ZrIr3 on AlP(001)
functional: ML-r2SCAN with HSE06 band edges
remark: this method failed a lab check
Schottky barrier Φn: 0.59 eV

YNi/β-Ga2O3(100) Schottky junction
functional: ML-r2SCAN with HSE06 band edges
remark: this method failed a lab check
Schottky barrier Φn: 0.04 eV

ScRh3/InGaP2(001) Schottky junction
functional: ML-r2SCAN with HSE06 band edges
remark: this method failed a lab check
Schottky barrier Φn: 0.68 eV

Mg2La/c-BN(001) Schottky junction
functional: ML-r2SCAN with HSE06 band edges
remark: this method failed a lab check
Schottky barrier Φn: 3.28 eV

MgRh/InAlAs2(110) Schottky junction
functional: ML-r2SCAN with HSE06 band edges
remark: this method failed a lab check
Schottky barrier Φn: 0.56 eV

Sc3CoC4/c-BN(110) Schottky junction
functional: ML-r2SCAN with HSE06 band edges
remark: this method failed a lab check
Schottky barrier Φn: 2.82 eV

ZrNi/AlGaN2(000-1) Schottky junction
functional: ML-r2SCAN with HSE06 band edges
remark: this method failed a lab check
Schottky barrier Φn: 1.56 eV

NiGe/AlGaN2(10-10) Schottky junction
functional: ML-r2SCAN with HSE06 band edges
remark: this method failed a lab check
Schottky barrier Φn: 1.90 eV

Sc3RuC4/ZnTe(001) Schottky junction
functional: ML-r2SCAN with HSE06 band edges
remark: this method failed a lab check
Schottky barrier Φn: 0.78 eV

Pd2Ga/F-terminated diamond(100) Schottky junction
functional: ML-r2SCAN with HSE06 band edges
remark: this method failed a lab check
Schottky barrier Φn: 1.40 eV

ScNi2/InAlAs2(110) Schottky junction
functional: ML-r2SCAN with HSE06 band edges
remark: this method failed a lab check
Schottky barrier Φn: 0.33 eV

YB12 on GaAs(001)
functional: ML-r2SCAN with HSE06 band edges
remark: this method failed a lab check
Schottky barrier Φn: 0.45 eV

Ti2AlN/ZnO(10-10) Schottky junction
functional: ML-r2SCAN with HSE06 band edges
remark: this method failed a lab check
Schottky barrier Φn: -0.28 eV

NiAl/Cd2SeTe(110) Schottky junction
functional: ML-r2SCAN with HSE06 band edges
remark: this method failed a lab check
Schottky barrier Φn: -0.15 eV

IrTe2 on Si(001)
functional: ML-r2SCAN with HSE06 band edges
remark: this method failed a lab check
Schottky barrier Φn: 0.58 eV

PtGa2/In2AsP(001) Schottky junction
functional: ML-r2SCAN with HSE06 band edges
remark: this method failed a lab check
Schottky barrier Φn: 0.07 eV

NbCrN/AlN(0001) Schottky junction
functional: ML-r2SCAN with HSE06 band edges
remark: this method failed a lab check
Schottky barrier Φn: 2.95 eV

HfRu on SiGe(001)
functional: ML-r2SCAN with HSE06 band edges
remark: this method failed a lab check
Schottky barrier Φn: 0.55 eV

Hf4CuSi4/CdS(0001) Schottky junction
functional: ML-r2SCAN with HSE06 band edges
remark: this method failed a lab check
Schottky barrier Φn: -0.29 eV

FeB4 on ZnO(0001)
functional: ML-r2SCAN with HSE06 band edges
remark: this method failed a lab check
Schottky barrier Φn: -0.60 eV

W5Si3/Si(111) Schottky junction, with Al segregated at the interface
functional: ML-r2SCAN with HSE06 band edges
remark: this method failed a lab check
Schottky barrier Φn: 0.53 eV

La3Sn7 on Si(111)
functional: ML-r2SCAN with HSE06 band edges
remark: this method failed a lab check
Schottky barrier Φn: 0.43 eV

Hf2Ga/ZnSe(001) Schottky junction
functional: ML-r2SCAN with HSE06 band edges
remark: this method failed a lab check
Schottky barrier Φn: 1.03 eV

TaNi2Ga on Ge(111)
functional: ML-r2SCAN with HSE06 band edges
remark: this method failed a lab check
Schottky barrier Φn: 0.54 eV

RuZn3/GaN(000-1) Schottky junction
functional: ML-r2SCAN with HSE06 band edges
remark: this method failed a lab check
Schottky barrier Φn: 1.70 eV

VIr/Si(100) Schottky junction, with P segregated at the interface
functional: ML-r2SCAN with HSE06 band edges
remark: this method failed a lab check
Schottky barrier Φn: 0.53 eV

NiAs2/3C-SiC(100) Schottky junction
functional: ML-r2SCAN with HSE06 band edges
remark: this method failed a lab check
Schottky barrier Φn: 0.58 eV

NbCr2/Ge(110) Schottky junction
functional: ML-r2SCAN with HSE06 band edges
remark: this method failed a lab check
Schottky barrier Φn: 0.52 eV

VB2 on Si(111)
functional: ML-r2SCAN with HSE06 band edges
remark: this method failed a lab check
Schottky barrier Φn: 0.56 eV

LaRh3/CdS(0001) Schottky junction
functional: ML-r2SCAN with HSE06 band edges
remark: this method failed a lab check
Schottky barrier Φn: -0.40 eV

ScSe/6H-SiC(000-1) Schottky junction
functional: ML-r2SCAN with HSE06 band edges
remark: this method failed a lab check
Schottky barrier Φn: 1.99 eV

AuIn2/4H-SiC(000-1) Schottky junction
functional: ML-r2SCAN with HSE06 band edges
remark: this method failed a lab check
Schottky barrier Φn: 2.32 eV